crystalline Be$_{3}$Hf/a-HfO$_{2}$ gate stack by ML-r²SCAN (remark: a learned potential made the glass) => unrelaxed work of separation 3.62 J/m²
Mn$_{3}$Ir/a-Al$_{2}$O$_{3}$ gate stack, with 4.5 O/nm² at the interface by ML-r²SCAN (remark: a learned potential made the glass) => unrelaxed work of separation 2.10 J/m²
BeMg/a-ZrO$_{2}$ gate stack, with 4.5 O/nm² at the interface by ML-r²SCAN (remark: a learned potential made the glass) => unrelaxed work of separation 3.77 J/m²
crystalline W3TaN4 on amorphous HfO2 by ML-r²SCAN (remark: a learned potential made the glass) => unrelaxed work of separation 1.36 J/m²
crystalline Hf$_{3}$TiC$_{4}$/a-ZrO$_{2}$ gate stack, with 7 O/nm² at the interface by ML-r²SCAN (remark: a learned potential made the glass) => unrelaxed work of separation 3.23 J/m²
HfPt/a-Al$_{2}$O$_{3}$ gate stack by ML-r²SCAN (remark: a learned potential made the glass) => unrelaxed work of separation 3.02 J/m²
Co$_{3}$Pd/a-SiO$_{2}$ gate stack by ML-r²SCAN (remark: a learned potential made the glass) => unrelaxed work of separation 0.61 J/m²
RhSb/a-SiO$_{2}$ gate stack by ML-r²SCAN (remark: a learned potential made the glass) => unrelaxed work of separation 0.04 J/m²
crystalline ZrC/a-ZrO$_{2}$ gate stack by ML-r²SCAN (remark: a learned potential made the glass) => unrelaxed work of separation 2.08 J/m²
largely disordered LuZr/a-Al$_{2}$O$_{3}$ gate stack by ML-r²SCAN (remark: a learned potential made the glass) => unrelaxed work of separation 4.60 J/m²
crystalline NbTi on amorphous ZrO2 with 2 O/nm² between them by ML-r²SCAN (remark: a learned potential made the glass) => unrelaxed work of separation 4.04 J/m²
Cd/a-HfSiO$_{4}$ gate stack by ML-r²SCAN (remark: a learned potential made the glass) => unrelaxed work of separation 0.28 J/m²
crystalline MoZrN$_{2}$/a-Al$_{2}$O$_{3}$ gate stack, with 2 O/nm² at the interface by ML-r²SCAN (remark: a learned potential made the glass) => unrelaxed work of separation 3.56 J/m²
LaNi on amorphous Al2O3 by ML-r²SCAN (remark: a learned potential made the glass) => unrelaxed work of separation 2.63 J/m²
largely disordered BeTi on amorphous Al2O3 with 4.5 O/nm² between them by ML-r²SCAN (remark: a learned potential made the glass) => unrelaxed work of separation 3.02 J/m²
CaSi$_{3}$/a-ZrO$_{2}$ gate stack by ML-r²SCAN (remark: a learned potential made the glass) => unrelaxed work of separation 2.07 J/m²